At the ML-r2SCAN level, NaBiTe2 (P63/mmc) shows an electronic part of the relative permittivity (ε<sub>el</sub>) of 11.9.

According to ML-r2SCAN, Na<sub>4</sub>MgPt<sub>2</sub>Se<sub>6</sub> (C2) has an electronic part of the relative permittivity (ε<sub>el</sub>) of 7.46.

According to ML-r2SCAN, Na<sub>3</sub>AlP<sub>2</sub> (Ibam) has a r2SCAN electronic dielectric constant of 5.82.

According to ML-HSE06, on the structure from r²SCAN+U, PuWO<sub>6</sub> (I4/m) has an electronic part of the relative permittivity (ε<sub>el</sub>) of 4.90.

According to ML-HSE06, on the structure from r²SCAN+rVV10, CaGa<sub>2</sub>P<sub>2</sub> (R-3m) has a high-frequency dielectric constant (HSE06) of 10.2.

According to ML-r2SCAN, double perovskite Ba<sub>2</sub>InTaO<sub>6</sub> has an electronic part of the relative permittivity (ε<sub>el</sub>) of 4.31.

According to ML-r2SCAN, Ti<sub>2</sub>Al<sub>5</sub>GaPbO<sub>14</sub> (Pnma) has a r2SCAN electronic dielectric constant of 4.02.

At the ML-HSE06 level, PbTe3O7 (R-3m) shows an electronic part of the relative permittivity (ε<sub>el</sub>) of 4.57.

At the ML-HSE06 level, Cs<sub>3</sub>Tl<sub>2</sub>Fe<sub>5</sub>O<sub>10</sub> (R3) shows an electronic part of the relative permittivity (ε<sub>el</sub>) of 3.92.

According to ML-HSE06, HfTiS4 (P1) has an electronic part of the relative permittivity (ε<sub>el</sub>) of 8.8.

At the ML-HSE06 level, Rb<sub>2</sub>Al<sub>2</sub>Bi<sub>2</sub>O<sub>7</sub> (R3) shows an electronic part of the relative permittivity (ε<sub>el</sub>) of 3.02.

At the ML-r²SCAN and r²SCAN+rVV10 level, TlAsSe2 (I4/mcm) shows an electronic part of the relative permittivity (ε<sub>el</sub>) of 10.7.

At the ML-r2SCAN level, Cs2Sc2O4(OH)2Se (C2/c) shows a r2SCAN electronic dielectric constant of 3.11.

According to ML-r²SCAN+U and HSE06, BaNi(CO<sub>3</sub>)<sub>2</sub> (R-3m) has an electronic part of the relative permittivity (ε<sub>el</sub>) of 2.96.

According to ML-r2SCAN, AuSc<sub>2</sub>GaO<sub>5</sub> (P-6m2) has an electronic part of the relative permittivity (ε<sub>el</sub>) of 5.23.

At the ML-r2SCAN level, GaGeSiP (R3m) shows an electronic part of the relative permittivity (ε<sub>el</sub>) of 11.8.

At the ML-HSE06 level, K2(HF)4(HF2)F (Fmmm) shows an electronic part of the relative permittivity (ε<sub>el</sub>) of 1.86.

According to ML-r²SCAN and r²SCAN+rVV10, Sr<sub>2</sub>CaTeSe<sub>2</sub> (I222) has an electronic part of the relative permittivity (ε<sub>el</sub>) of 5.20.

At the ML-HSE06 level, CaTb2PdO5 (P4/mbm) shows an electronic part of the relative permittivity (ε<sub>el</sub>) of 4.64.

At the ML-r2SCAN level, BaLa2O4 (P6322) shows a r2SCAN electronic dielectric constant of 4.13.

At the ML-r²SCAN and r²SCAN+rVV10 level, Li<sub>2</sub>TaNbO<sub>4</sub> (Pm) shows an electronic part of the relative permittivity (ε<sub>el</sub>) of 7.91.

At the ML-r²SCAN and r²SCAN+rVV10 level, Sr<sub>3</sub>NbAs<sub>3</sub>O (Pnma) shows an electronic part of the relative permittivity (ε<sub>el</sub>) of 6.99.

According to ML-r²SCAN and HSE06, CaHF (P4/nmm) has an electronic part of the relative permittivity (ε<sub>el</sub>) of 2.86.

At the ML-HSE06 level, Li2Fe(SeO4)F3 (P21/m) shows an electronic part of the relative permittivity (ε<sub>el</sub>) of 2.79.